Machine-learning estimates, not calculations

ML-predicted HSE run on monoclinic zirconium oxide, Nb–Nb complex (Nb_Zr–Nb_Zr) finished: binding energy (positive if they attract) (Nb_Zr(+1) + Nb_Zr(+1) → Nb_Zr–Nb_Zr(+2)) = -0.08 eV
ML-predicted HSE run on 2H-tungsten disulphide, vacancy–Y complex (v_S–Y_W) (remark: shallow levels aren't counted) finished: transition level above valence band (-1/-2) = 0.61 eV
ML-predicted HSE run on wurtzite zinc(II) oxide (space group P6₃mc, no. 186), vacancy-mediated Sr diffusion on the Zn sublattice, charge state -2 finished: migration barrier = 1.5 eV
ML-predicted HSE run on hexagonal lanthanum(III) oxide (space group P3̄m1, no. 164), Na–Zr complex (Naᵢ–Zr_La) finished: binding energy (positive if they attract) (Zr_La(-1) + Na_i(+1) → Zr_La–Na_i(0)) = 0.48 eV
ML-predicted HSE run on β-gallia (space group C2/m, no. 12), Si–Fe complex (Si_Ga–Fe_Ga) finished: binding energy (positive if they attract) (Fe_Ga(-1) + Si_Ga(+1) → Fe_Ga–Si_Ga(0)) = 0.47 eV
surrogate HSE run on α-quartz germanium oxide (space group P3₁21, no. 152), diffusion of interstitial C, charge state 0 finished: migration barrier = 2.13 eV
ML-estimated HSE run on anatase (titania), Li–K complex (Liᵢ–Kᵢ) finished: binding energy (positive if they attract) (Fermi level at mid-gap) = -0.03 eV
estimated HSE run on c-boron monoarsenide, P–Be complex (P_B–Be_B) finished: binding energy (positive if they attract) (Be_B(-1) + P_B(+1) → Be_B–P_B(0)) = 0.53 eV